Predictions of a model fitted to DFT for real and hypothetical materials (not calculations)

ML-r2SCAN predicts that amorphous Sn₈Sb₃₀Se₆₂ (at.%) (remark: a learned potential made the glass) has a static dielectric constant of 29.2.
ML-HSE06 + SOC gives the In₀.₄₃₇₅Ga₀.₅₆₂₅As₀.₀₆₂₅P₀.₉₃₇₅/In₀.₃₇₅Al₀.₁₈₇₅Ga₀.₄₃₇₅As₀.₅P₀.₅ heterojunction grown on Al₀.₇₅Ga₀.₂₅As(001) (remark: this method failed a lab check) a hole barrier from the first layer into the second of -0.15 eV.
ML-r2SCAN predicts that amorphous Al₀.₇₂Si₀.₂₈O₁.₃₆N₀.₁₉ (remark: a learned potential made the glass) has a formation energy of -2.80 eV/atom.
ML-r2SCAN gives a-HfO₂ with a Ta₃Ni metal gate (remark: a learned potential made the glass) a unrelaxed work of separation of 3.27 J/m².